Rough figures, taken from calculations and perturbed at random

- HfZrO₄ (hafnium zirconate) in #7, tantalum–scandium defect pair (Ta_Hf–Sc_Hf), atomically ordered alloy: approximate DFT-HSE06 transition level above valence band (0/-1) 4.95 eV
- hexagonal boron nitride, hydrogen–boron defect pair (Hᵢ–B_N): approximate DFT-HSE06 binding energy (positive if they attract) (B_N(0) + H_i(-1) → B_N–H_i(-1)) 2.59 eV